{"compound": "CoNbSn half-Heusler", "method": "ML-evGW0", "predicted band-gap energy [eV]": 1.03}
{"compound": "film of Ni5Ga3 on AlN(0001)", "method": "ML-r2SCAN with HSE06 band edges", "remark": "this method failed a lab check", "barrier height ΦBn [eV]": 2.60}
{"compound": "Er4Li3Mo2O16Ta3", "space_group": "P63mc", "method": "ML-r²SCAN", "hole effective mass mh* [m₀]": 4.8}
{"compound": "Ag2Gd2O10Ti3", "space_group": "I4/mmm", "method": "ML-r2SCAN+U", "remark": "without LO-TO splitting", "maximum zone-center phonon frequency (no LO-TO splitting) [1/cm]": 858}
{"compound": "Ir3MnP4", "space_group": "Pm", "system": "(110)-oriented surface", "method": "ML-RPBE", "ΔE_ads(OH) at the RPBE level [eV]": -0.24}
{"compound": "AgCuSnTe4Zn", "space_group": "I-4", "system": "Mn substitutional on Zn", "method": "ML-r2SCAN+rVV10 with HSE06 band edges", "remark": "further charges may be stable", "(0/+) defect level above the top of the valence band [eV]": 0.01}
{"compound": "CaPdF6(10-11)/CaCl2(110) heterostructure", "method": "ML-r2SCAN+rVV10 with HSE06 band edges", "valence-band edge of CaPdF6 above that of CaCl2 [eV]": -1.57}
{"compound": "amorphous Ta0.77Ga0.23O2.27", "method": "ML-r²SCAN", "remark": "a learned potential made the glass", "total dielectric constant (electronic + ionic)": 15.8}
{"compound": "amorphous Ge0.15Si0.34Se0.51", "method": "ML-r2SCAN+rVV10", "remark": "a learned potential made the glass", "Young's modulus E [GPa]": 27.7}
{"compound": "HfRu2Se6", "space_group": "P63/mcm", "system": "(11-21) surface", "method": "ML-r2SCAN+rVV10", "electron work function [eV]": 5.22}
{"compound": "amorphous SiO2/HfO2 gate stack with 75% Na–25% Y oxide dipole layer", "method": "ML-r²SCAN", "remark": "a learned potential made the glass; this method failed a lab check; the HfO2 is largely crystalline", "threshold voltage shift ΔVth [V]": -1.359}
{"compound": "manganese chloride", "space_group": "Ibam", "method": "ML-r2SCAN and r2SCAN+rVV10", "high-frequency dielectric constant": 3.04}
{"compound": "Ag2Ga2NiTi5", "space_group": "C2/c", "method": "ML-r²SCAN", "remark": "without LO-TO splitting", "maximum zone-center phonon frequency (no LO-TO splitting) [1/cm]": 295}
{"compound": "film of ScB12 on 6H-SiC(0001)", "method": "ML-r2SCAN with HSE06 band edges", "remark": "this method failed a lab check", "barrier height ΦBn [eV]": 0.81}
{"compound": "amorphous SiO2/HfO2 gate stack with 75% C–25% Sm oxide dipole layer", "method": "ML-r²SCAN", "remark": "a learned potential made the glass; this method failed a lab check; the HfO2 is largely crystalline", "threshold voltage shift ΔVth [V]": -0.551}
{"compound": "Hg0.625Cd0.375Se0.3125Te0.6875/Zn0.125Mg0.875Te on InSb(110)", "method": "ML-HSE06+SOC", "remark": "this method failed a lab check", "conduction-band edge of Zn0.125Mg0.875Te above that of Hg0.625Cd0.375Se0.3125Te0.6875 [eV]": 1.72}